Crystal  Symmetry  Case  Theory  Remark  Result
1L-GaSe/IrO2(110) interface  -  -  ML-r2SCAN+rVV10  -  rigid work of separation 0.42 J m⁻²
InSe(0001) [P-6m2]/Si3Ge(210) [P-4m2] [diamond structure (310)]  -  -  ML-r2SCAN+rVV10 with HSE06 band edges  -  valence band lineup (film measured from the substrate) -0.33 eV
Ni2Ge(001) [Pnma] on a SrTa2O6(100) [Pnma] substrate  -  -  ML-r2SCAN+rVV10  this method failed a lab check  ideal work of separation 1.05 J m⁻²
Ba3Zn3Cu6Sn2Te17  No. 8  (20-1) surface  ML-r2SCAN+rVV10  -  E_surf 0.41 J m⁻²
Y3Bi2Pd21Au18  No. 8  -  ML-PBEsol  -  electrical resistivity at 300 K 18.4 μΩ·cm
Cu(100) [Fm-3m]/InAs(110) [F-43m] stack, lattice match 2  -  -  ML-r2SCAN+rVV10 with HSE06 band edges  this method failed a lab check  barrier height ΦBn -0.37 eV
Ba2Ga  Pnma  neutral Ba vacancy, Ba-rich  ML-r2SCAN  -  energy of formation 1.29 eV
a-SiO2–MgO–Al2O3–La2O3 (36.6 mol% SiO2, 32.7 mol% MgO, 17 mol% Al2O3, 13.7 mol% La2O3)  -  -  ML-r2SCAN  a learned potential made the glass  formation energy per atom (ΔEf) -3.18 eV/atom
InAl2S4F  C2/m  -  ML-r2SCAN+rVV10  -  formation enthalpy -1.50 eV/atom
Y4In2N  I4/mmm  -  ML-r2SCAN  -  Drude plasma energy ħΩ_p 2.09 eV
MgNb2O4  No. 58  -  ML-HSE06  -  high-frequency relative permittivity 7.63
HfSi2(010) [Cmcm] on a GaSb(100) [F-43m] substrate  -  -  ML-r2SCAN+rVV10  this method failed a lab check  ideal work of separation 1.98 J m⁻²